{"compound": "DyLuIrAu", "space_group": "F-43m", "system": "neutral Dy vacancy, Dy-rich", "method": "ML-DFT (r2SCAN)", "E_form [eV]": 2.8}
{"compound": "orthorhombic Ca₆La₂ScGe₃Pt₁₂", "space_group": "Pmmm", "system": "neutral Pt vacancy, under platinum-rich conditions", "method": "ML-r2SCANh", "E_form [eV]": 1.1}
{"compound": "monoclinic Ga₃NiAg₂Ir₃", "space_group": "C2/m", "system": "neutral Ir vacancy, under iridium-rich conditions", "method": "ML-DFT (r2SCAN)", "E_form [eV]": 0.6}
{"compound": "tetragonal Pu(HVO₃)₂", "space_group": "I4/m", "system": "neutral H vacancy, under hydrogen-rich conditions", "method": "ML-r2SCAN+rVV10", "E_form [eV]": 1.4}